Estimates, from a fitted model

Columns: ML-estimated compression modulus [GPa]; ML-estimated Debye temperature [K]
SrMnPF (Cmme) 60, 332
Na3Al3Te6P8S20 16.9, 189
CrSeCl 22.6, 251
ReOsCoTa₀.₉₂Mn₀.₀₈ 320, 338
YbHBr₂ 27.1, 179
thulium indium oxide TmInO₃ 168, 408
magnesium aluminum iron oxide Mg₀.₁₈₂₇Al₀.₀₃₂₃Fe₀.₇₆₂O 158, 518
MgO₆P₂ 76, 616